1. V2InFe2O8 (space group P2/c): ML-r2SCAN meta-GGA transverse sound velocity 3.38 km s⁻¹
2. triclinic Cr4Al11 (space group #2): ML-r2SCAN meta-GGA average volume per atom 14.9 Å³ per atom
3. hexagonal VRuSi (space group #194): ML-r2SCAN meta-GGA net spin moment 0.000 μB/atom
4. BeSe (space group P63/m): ML-r2SCAN with spin–orbit coupling CB spin splitting 0.0 meV
5. triclinic C6H4AgN3O3 (space group #2): ML-r2SCAN+rVV10 shifted to the HSE06 gap Δn(589 nm) 0.46
6. NiAl5 (space group Cmmm): ML-r2SCAN meta-GGA 13 component of the elastic stiffness tensor in Voigt notation 80 GPa
7. tetragonal TaPd2Cu (space group #139): ML-r2SCAN meta-GGA interband contribution to ε2 at 5 eV 10.3
8. orthorhombic ordered Nb7W0.5Mo0.5 (space group #65): ML-r2SCAN meta-GGA estimated energy gap including spin-orbit interaction 0.00 eV
9. orthorhombic Y4RhSe3 (space group #65): ML-r2SCAN meta-GGA (remark: probably metallic, and in good metals electrons carry most of the heat) minimum lattice thermal conductivity 0.636 W/(m K)
10. monoclinic strontium pyrovanadate (space group #12), manganese substituting for vanadium: ML-HSE06 hybrid DFT (remark: further charges may be stable) E_CBM - E(0/-1) 2.13 eV
11. tetragonal MgSc2Si4Mo4Rh3 (space group #139): ML-r2SCAN meta-GGA transverse sound velocity 3.53 km s⁻¹
12. La2Au3SnAs4 (space group P-4m2): ML-r2SCAN meta-GGA reflectance trough wavelength 567 nm
13. HfMnGe2 (space group Pbam): ML-r2SCAN meta-GGA net spin moment 0.000 μB/atom
14. tetragonal Nb3Cu2Sn2 (space group #123): ML-r2SCAN meta-GGA cohesive energy Ec including the spin-orbit interaction 4.74 eV atom⁻¹
15. orthorhombic RbCuUSe3 (space group #63): ML-r2SCAN+rVV10 shifted to the HSE06 gap estimated absorption onset relative to the band gap 0.260 eV
16. orthorhombic TiV5 (space group #65): ML-r2SCAN meta-GGA luminous transmittance T_lum for a 10 nm thin film 21.6 %
17. orthorhombic Tb6Sm9Zr2In3S5 (space group #63): ML-r2SCAN+rVV10 11 component of the elastic stiffness tensor in Voigt notation 119 GPa
18. tetragonal Be3PdTe4 (space group #131): ML-r2SCAN with spin–orbit coupling valence-band spin splitting 0.00 meV
19. rhombohedral Cs5AgAs2 (space group #166): ML-r2SCAN+rVV10 shifted to the HSE06 gap real part of the refractive index for E ∥ c at 589 nm 3.89
20. monoclinic Ca4ZnSn4Pd6 (space group #12): ML-r2SCAN meta-GGA 33 component of the elastic stiffness tensor in Voigt notation 101 GPa
21. monoclinic Sr6Si2Te4Se5O (space group #12): ML-r2SCAN+rVV10 frequency of the highest longitudinal optical (LO) mode at the Γ point 710 cm-1
22. hexagonal RhMo4N3 (space group #194): ML-r2SCAN meta-GGA modulus of elasticity in tension 435 GPa
23. orthorhombic ScGa(PO4)2 (space group #26): ML-r2SCAN+U electron DOS effective mass 4.0 m0
24. Pd(001) on top of Ti-terminated Ti2AlN(0001) (211 MAX structure): ML-r2SCAN+rVV10 (remark: this method failed a lab check) equilibrium wetting angle θeq 0 °
25. monoclinic CaYP7O20 (space group #15): ML-r2SCAN meta-GGA pressure coefficient of the band gap dE_g/dP 60 meV/GPa
26. triclinic Nd2Co(SO4)2(SnO3)2 (space group #2): ML-r2SCAN+U shifted to the HSE06 gap direct absorption edge (α = 1 μm⁻¹) 4.94 eV
27. AgNiO4 (space group P2/m): ML-r2SCAN+rVV10 lowest volume plasmon energy Ep 6.0 eV
28. orthorhombic NiPd6Al (space group #65): ML-r2SCAN meta-GGA R at λ = 450 nm 60.1 %
29. monoclinic Ni(NH3)4(SCN)2 (space group #12): ML-r2SCAN+rVV10 shifted to the HSE06 gap long-wavelength birefringence 0.28
30. orthorhombic Ge2Ni2In (space group #65): ML-r2SCAN meta-GGA imaginary permittivity ε″ at 633 nm 21.2
31. cubic Mg2VNi (space group #225): ML-r2SCAN meta-GGA minimum reflectance of the dip 49.4 %
32. tetragonal Sr8Ca5Mg2Ag2Ge8Ir6 (space group #139): ML-r2SCAN meta-GGA αs (opaque sample) 52.0 %